Cs4Ba3Zr3Cd2Te13 (No. 156) by ML-HSE06, on the structure from r²SCAN+rVV10 -> HSE06 electronic dielectric constant 6.8
La4Ag3Ga (No. 38) by ML-r²SCAN -> electrical resistivity at 300 K 137 uOhm cm